{"formula": "ScGe2S3", "sg": "P-3m1", "xc": "ML-r2SCAN+rVV10", "predicted band-gap energy [eV]": 0.00}
{"formula": "SrYMg3Ta3Fe", "sg": "C2/m", "xc": "ML-r2SCAN meta-GGA", "formation energy from the elements [eV per atom]": 0.10}
{"formula": "SrSnF6", "sg": "R-3", "case": "F self-interstitial (F_i)", "xc": "ML-r2SCAN with HSE06 band edges", "remark": "further charges may be stable", "(+/0) charge transition level above the VBM [eV]": 1.24}
{"formula": "Ca2Ag2SiO5", "sg": "C2/m", "case": "T/K = 300", "xc": "ML-r2SCAN meta-GGA", "monoisotopic lattice thermal conductivity [W/m-K]": 1.87}